## Mo on 4H-SiC(0001)
ML-r2SCAN with HSE06 band edges results
remark: this method failed a lab check
n-type SBH: 1.14 eV

## Sn6P17Te55S22 glass
ML-r2SCAN with HSE06's shift results
remark: a learned potential made the glass; this method failed a lab check
predicted Tauc gap: 0.62 eV

## RbRu2O6 [P-31m, #162]
ML-r2SCAN results
formation energy: -1.18 eV/atom

## I41/amd YPO4(100) on I-42d AgAlTe2(110)
ML-r2SCAN+rVV10 with HSE06 band edges results
valence band discontinuity ΔEv (positive if higher in YPO4): -3.90 eV

## Ca2La2GaAu [C2/m, #12]
ML-r2SCAN results
plasma energy ħω_p: 2.02 eV

## Sr2SBrCl [P21, #4], vacant Cl site (VCl)
ML-DD-RSH-CAM results
remark: further charges may be stable
(0/-) charge transition level above the VBM: 4.97 eV

## bilayer Ta4Co2PdSe12
ML-r2SCAN+rVV10 results
remark: this method failed a lab check
ideal work of separation: 0.340 J m⁻²

## Hf6In2Se [P-3m1, #164]
ML-r2SCAN results
plasma energy ħω_p: 2.54 eV

## MgGa14Sn [Amm2, #38]
ML-r2SCAN results
formation energy: 0.10 eV/atom

## PuHfMn2O8 [I-4, #82], 300 K
ML-r2SCAN+U results
κ_lat without phonon-isotope scattering: 4.7 W/(m·K)

## ordered LiLa3SnTe5.25S1.75 [P63, #173]
ML-r2SCAN results
ion-clamped dielectric constant: 8.4

## RbCdGeP2 [P-1, #2]
ML-r2SCAN results
predicted bandgap energy: 1.35 eV

## C8H11FeO5 [P21/m, #11]
ML-r2SCAN results
κL (avg., isotopically pure, 300 K, r2SCAN-BTE): 2.02 W/(m·K)

## Cu3VS4 [P-43m], Cr on Cu's site
ML-r2SCAN with HSE06 band edges results
remark: further charges may be stable
(0/-) charge transition level above the VBM: 1.64 eV

## La2Sn5/4H-SiC (000-1)
ML-r2SCAN with HSE06 band edges results
remark: this method failed a lab check
n-type SBH: 2.44 eV

## PtSb/β-Ga2O3 (001)
ML-r2SCAN with HSE06 band edges results
remark: this method failed a lab check
n-type SBH: 1.20 eV

## NaNbF4 [I41/amd, #141]
ML-r2SCAN results
formation energy: -3.12 eV/atom

## 79Na2O·21Nb2O5 glass
ML-r2SCAN+rVV10 results
remark: a learned potential made the glass
formation energy relative to the pure elements: -2.22 eV/atom

## Ba2Rh3CdSb4 [P-4m2, #115]
ML-r2SCAN results
predicted bandgap energy: 0.00 eV

## tetragonal MoO2 (100)/SrSe (100) interface
ML-r2SCAN+rVV10 with HSE06 band edges results
remark: this method failed a lab check
n-type SBH: 2.63 eV

## MgTaVO6 [P42nm]
ML-r2SCAN results
effective hole mass: 1.94 m_e

## LiTlZnSe2 [P21/c, #14], vacant Se site (VSe)
ML-HSE06 results
remark: further charges may be stable
(0/-) charge transition level above the VBM: 1.91 eV

## Hf9Ti18As3N20O3 [P4/mbm], (001) surface
ML-r2SCAN results
E_vac − EF: 4.46 eV

## Mn3Sc2Te3O18 [R32]
ML-r2SCAN and r2SCAN+rVV10 results
ion-clamped dielectric constant: 4.79

## ordered Er3Al4.5Ga2.5N10 [P21/m, #11]
ML-r2SCAN+rVV10 results
effective hole mass: 1.32 m_e

## K4ThSe4 [C2/m, #12]
ML-r2SCAN+rVV10 results
electron effective mass m*: 1.37 m_e

## ordered Ba0.6Sr0.4La2In2S7 [Iba2, #45], La-on-Ba antisite defect (LaBa)
ML-HSE06 results
remark: further charges may be stable
(+/0) charge transition level above the VBM: 2.56 eV

## F-43m CdS(100) on Fd-3m Si(110)
ML-r2SCAN+rVV10 results
remark: this method failed a lab check
work of separation W_sep: 1.71 J m⁻²

## RbZnRa3F9 [P-6c2, #188]
ML-r2SCAN results
ion-clamped dielectric constant: 2.33

## Mg2InSbN4 [I-42m, #121], Fe-for-In substitution (FeIn)
ML-r2SCAN with HSE06 band edges results
remark: further charges may be stable
(0/-) charge transition level above the VBM: 2.45 eV

## YNbCo [R-3m, #166]
ML-r2SCAN results
predicted bandgap energy: 0.00 eV

## Ti2CP(100) [I41/amd, #141]
ML-r2SCAN results
E_vac − EF: 4.28 eV